Crystal, Symmetry, System, Theory, Remark, Result
SnSr2GeP4, "I-4, #82", "As dopant on a Ge site (As_Ge), optimal growth conditions for forming the defect", ML-r2SCAN with HSE06 band edges, further charges may be stable, energy of defect formation with the Fermi level at the gap centre 1.25 eV
AcScO3, Pnma, "interstitial Ac, in the growth that favours it most", ML-r2SCAN with HSE06 band edges, further charges may be stable, energy of defect formation with the Fermi level at the gap centre 4.74 eV
Be2As2O7, "Cmmm, #65", Cl dopant on an O site (Cl_O), "an ML model of the study of a defect (r2SCAN, against HSE06's band edges)", further charges may be stable, "defect formation energy for a midgap Fermi level, minimized over the allowed atomic chemical potentials 2.74 eV"
Al4CdAs4Se, "R3m, #160", "Mg dopant on an Al site (Mg_Al), optimal growth conditions for forming the defect", ML-r2SCAN with HSE06 band edges, further charges may be stable, energy of defect formation with the Fermi level at the gap centre 0.45 eV
Sc2YN3, "P-3m1, #164", "Cr dopant on a Sc site (Cr_Sc), optimal growth conditions for forming the defect", ML-r2SCAN with HSE06 band edges, further charges may be stable, energy of defect formation with the Fermi level at the gap centre 0.97 eV
Hg2ZnS3, Cmc21, "Eu on Hg's site, in the growth that favours it most", ML-r2SCAN with HSE06 band edges, further charges may be stable, energy of defect formation with the Fermi level at the gap centre 0.78 eV
Zn2GeO4, "Fddd, #70", "Zn self-interstitial (Zn_i), optimal growth conditions for forming the defect", ML-r2SCAN with HSE06 band edges, further charges may be stable, energy of defect formation with the Fermi level at the gap centre 0.04 eV
Ge-III, -, H interstitial (H_i), "an ML model of the study of a defect (r2SCAN, against HSE06's band edges)", further charges may be stable, "defect formation energy for a midgap Fermi level, minimized over the allowed atomic chemical potentials 1.71 eV"
Cd3Te2Se, "Cc, #9", "H interstitial (H_i), optimal growth conditions for forming the defect", ML-r2SCAN+rVV10 with HSE06 band edges, further charges may be stable, energy of defect formation with the Fermi level at the gap centre 1.69 eV
LuLiF4, "Pbcn, #60", "Fe dopant on a Lu site (Fe_Lu), optimal growth conditions for forming the defect", ML-r2SCAN with HSE06 band edges, further charges may be stable, energy of defect formation with the Fermi level at the gap centre 0.46 eV
AlNaTe2, "C2, #5", "vacant Te site (Va_Te), optimal growth conditions for forming the defect", ML-r2SCAN with HSE06 band edges, further charges may be stable, energy of defect formation with the Fermi level at the gap centre 1.81 eV
BaCsPSe4, "P21/m, #11", "La dopant on a Ba site (La_Ba), optimal growth conditions for forming the defect", ML-r2SCAN with HSE06 band edges, further charges may be stable, energy of defect formation with the Fermi level at the gap centre 0.77 eV